At the ML-r²SCAN+rVV10 with HSE06 band edges level, a film of HgI2 (001) (P42/nmc) on PdP2O6 (010) (Pmna) shows a valence band offset Ev(HgI2) − Ev(PdP2O6) of 2.13 eV.
According to ML-r²SCAN, Ba2Mn2O4Se [Pnma] (at T = 300 K) has a lattice thermal conductivity without isotope scattering of 2.82 W/(m K).
According to ML-r²SCAN with HSE06 band edges, Rh3Se8 on top of diamond (001) (remark: this method failed a lab check) has an n-type SBH of 3.95 eV.
At the ML model of a dielectric-dependent hybrid + spin-orbit coupling level, the β-Al1.25In0.25Ga0.5O3–β-Al1.5In0.25Ga0.25O3 heterointerface on β-Al1.5Ga0.5O3(001) (remark: this method failed a lab check) shows a valence band offset Ev(β-Al1.25In0.25Ga0.5O3) − Ev(β-Al1.5In0.25Ga0.25O3) of 0.08 eV.
According to ML-r²SCAN, C16H17BrClNO2 [P-1] has an electron band mass of 7.9 m0.
At the ML-r²SCAN level, the bismuth copper oxide BiCuO2 [P21/m] shows a B0 of 51.0 GPa.
At the ML-r²SCAN level, Li2CdGeTe4 [I-4] shows an average LTC at 300 K excluding isotope scattering, from r2SCAN Boltzmann transport calculations of 2.59 W/(m K).
At the ML-HSE06 level, the (110) face of strontium nickel sulfide SrNiS2 [Cmcm] (from the bulk band edges) shows a VBM depth below vacuum of 4.21 eV.